Estimates, from a fitted model

Each compound, then its ML-estimated band-gap energy [electronvolts]
Rb2NaDy0.05Sc0.95I6: 2.82
Co0.85Fe0.15O: 2.87
Ho3B2O6F3: 6.74
Rb2MgSi3Se8: 2.90
RbInSe3O8: 4.49
SnSb2O3F2 (#157): 3.15
Hf0.5Ti0.5S2 (#164): 1.01
KCuPdF5 (Pnma): 2.58
SrZnSe2: 2.63
AsBa3N: 1.06
KInS3Sn: 2.22
EuCsPSe4: 1.96
Fe0.17Si0.94Sn0.06S2: 2.05
NbCu3Se0.09S3.91: 2.57
Ba2SrInSe6As: 2.04
RbCo3Sn2O6: 1.80
Tm0.1Sc0.242In0.25Y1.408O3: 5.08
As2O4.8S0.2: 4.30
GdTaS4: 1.49
Ba4Sb3O8Cl: 3.20
In1.6Cu0.4S2.6: 1.26
KLa(TeO3)2 (#62): 3.82
Lu2CBr2: 1.13
Ca2H3I (#164): 3.20